These calculated values have been blurred a little, so none is exact

Q: What does approximate HSE06 give for a nearest-neighbor pair of a vacancy on the Ga site and substitutional Se on the As sublattice in zinc-blende GaAs (remark: v_Ga can rearrange into a lower defect)?
A: The binding energy of the -1 complex is 1.2 eV.